Estimated by a model fitted to DFT

Crystal & Space group & Case & Functional & E$_{b}$ (Be$_{\mathrm{Hf}}$′′ + N$_{\mathrm{O}}^{••}$ -> (Be$_{\mathrm{Hf}}$–N$_{\mathrm{O}}$)$^{×}$, positive if bound) [eV] \\
\hline
monoclinic HfO2 & P21/c & Be on Hf's site next to N on O's site & ML-estimated HSE & 2.54 \\